- Cu5Mg2GeB2 (P4/mbm): ML-r²SCAN Im ε_inter at ħω = 1 eV 33
- ScSb3O6 (P21): ML-r2SCAN shifted to the HSE06 gap Δn (long-wavelength limit) 0.07